Machine-learning estimates, not calculations

Crystal & Space group & Case & Theory & Result \\
\hline
wurtzite GaN & - & F_N-C_i complex & surrogate HSE06 & binding energy for all-neutral constituents 2.46 eV \\
monoclinic ZrO2 & - & Al in place of one Zr atom next to a Mn interstitial & surrogate HSE06 & binding energy of the pair in charge state +2 1.8 eV \\
beta-Ga2O3 & C2/m & Sn replacing a Ga atom paired with a Fe atom at an interstitial site & estimated HSE06 & binding energy (attraction positive) for Sn_Ga(+1) + Fe_i(0) → Sn_Ga–Fe_i(+1) 0.01 eV \\
monoclinic HfO2 & - & single Na interstitial adjacent to the La_Hf substitutional defect & ML-HSE06 & binding energy for La_Hf(0) + Na_i(+1) → La_Hf–Na_i(+1) 0.22 eV \\
wurtzite AlN & - & Ta occupying one Al site adjacent to Zn occupying one Al site & ML-predicted HSE06 & pair binding energy (Ta_Al(+1) + Zn_Al(-1) → Ta_Al–Zn_Al(0)) 0.7 eV \\
2H-MoS2 & P63/mmc & Co_i-H_i complex & ML-estimated HSE06 & binding energy evaluated at the valence band's top -0.25 eV \\
C & Fd-3m & one S atom in place of a host C atom and an extra N atom between lattice sites side by side & surrogate HSE06 & neutral complex dissociation energy 3.67 eV \\
rutile TiO2 & - & nearest-neighbor pair of K substituting for Ti and a Ba_Ti substitution & surrogate HSE06 & reaction energy gain for Ba_Ti(-2) + K_Ti(-1) → Ba_Ti–K_Ti(-3) 0.75 eV \\